| Compound | Symmetry | Method | Total (electronic + ionic) dielectric constant |
|---|---|---|---|
| Sm$_6$Ga$_3$Ru$_4$O$_{24}$ | Fdd2 | ML-r2SCANh | 23.6 |